Surrogate-model predictions

Formula, Case, Method, Binding energy (positive if they attract) (between neutral defects) [eV]
2H-WS₂, nitrogen–fluorine defect pair (Nᵢ–F_S), surrogate HSE06, 1.39
cubic GaAs, lithium–copper defect pair (Liᵢ–Cuᵢ), ML-estimated HSE06, 0.65